Surrogate-model predictions

At the estimated r2SCAN+rVV10 level, P6_3/mmc Hf(0001) covered by I4_1md TaP(001) shows a work of separation (WoS) of 4.88 J/m^2.